# Surrogate-model predictions for known or invented materials (not first-principles results)

Task: estimate the ML-r²SCAN+rVV10 shifted to the HSE06 gap result for Rb₂PtSe₂ [Immm].
Answer: index of refraction n for 589 nm light 2.56

Q: What does ML-r²SCAN shifted to the HSE06 gap give for K₂SiS₃ [P2₁/c]?
A: The index of refraction n for 589 nm light is 1.97.

Q: What does ML-r²SCAN+U shifted to the HSE06 gap give for CaMn4Co6O16 [Cm]?
A: The index of refraction n for 589 nm light is 2.57.

Q: What does ML-r²SCAN+rVV10 shifted to the HSE06 gap give for MgBeSn₂P₄ [I4̄]?
A: The index of refraction n for 589 nm light is 3.45.

Task: estimate the ML-r²SCAN shifted to the HSE06 gap result for NbPO5 [Ima2].
Answer: index of refraction n for 589 nm light 1.95

Q: What does ML-r²SCAN+rVV10 shifted to the HSE06 gap give for CsRbCa₂P₂ [P4mm]?
A: The index of refraction n for 589 nm light is 2.58.

Q: What does ML-r²SCAN shifted to the HSE06 gap give for LiAl₉Ag₁₅As₇Se₃₂ [C2/c]?
A: The index of refraction n for 589 nm light is 3.65.

Q: What does ML-r²SCAN+rVV10 shifted to the HSE06 gap give for Cs₂Cd₃Br₈ [C2/m]?
A: The index of refraction n for 589 nm light is 1.83.

Q: What does ML-r²SCAN+U shifted to the HSE06 gap give for K₂BaNi(NO₂)₆ [Fm3̄]?
A: The index of refraction n for 589 nm light is 1.74.

Task: estimate the ML-r²SCAN+rVV10 shifted to the HSE06 gap result for Sr₃O(OH)₄ [C2/m].
Answer: index of refraction n for 589 nm light 1.68

Task: estimate the ML-r²SCAN shifted to the HSE06 gap result for Rb₂RuF₇ [P2₁/c].
Answer: index of refraction n for 589 nm light 1.60

Task: estimate the ML-r²SCAN+rVV10 shifted to the HSE06 gap result for H₁₅IrPt₂ [P2/m].
Answer: index of refraction n for 589 nm light 2.52

Q: What does ML-r²SCAN+rVV10 shifted to the HSE06 gap give for CsBiSe2 [R-3m]?
A: The index of refraction n for 589 nm light is 3.47.

Q: What does ML-r²SCAN shifted to the HSE06 gap give for Na8Bi2PdO10 [C2/m]?
A: The index of refraction n for 589 nm light is 2.07.

Q: What does ML-r²SCAN shifted to the HSE06 gap give for AgHfGe₂O₇ [C2]?
A: The index of refraction n for 589 nm light is 2.27.

Q: What does ML-r²SCAN+U+rVV10 shifted to the HSE06 gap give for Cs₃VH₆ [P2₁/c]?
A: The index of refraction n for 589 nm light is 1.83.

Task: estimate the ML-r²SCAN+rVV10 shifted to the HSE06 gap result for C₁₂H₁₇LuLi₄O₁₈ [P1̄].
Answer: index of refraction n for 589 nm light 1.65

Task: estimate the ML-r²SCAN+rVV10 shifted to the HSE06 gap result for Si₁₂H₁₀O₂ [P1̄].
Answer: index of refraction n for 589 nm light 2.50

Task: estimate the ML-r²SCAN+rVV10 shifted to the HSE06 gap result for Rb₇SiTe₂₁Se₃ [P6₃mc].
Answer: index of refraction n for 589 nm light 3.74

Q: What does ML-r²SCAN+rVV10 shifted to the HSE06 gap give for Tl₂PaCl₆ [P3̄1m]?
A: The index of refraction n for 589 nm light is 1.83.

Q: What does ML-r²SCAN shifted to the HSE06 gap give for CsEr₂Cu₃S₅ [Cmcm]?
A: The index of refraction n for 589 nm light is 2.77.

Q: What does ML-r²SCAN shifted to the HSE06 gap give for KRb(NO₃)₂ [C2/c]?
A: The index of refraction n for 589 nm light is 1.57.

Task: estimate the ML-r²SCAN+rVV10 shifted to the HSE06 gap result for CsGeIBr2 [P-42m].
Answer: index of refraction n for 589 nm light 2.93

Task: estimate the ML-r²SCAN+rVV10 shifted to the HSE06 gap result for NaYZnWO6 [P21].
Answer: index of refraction n for 589 nm light 2.13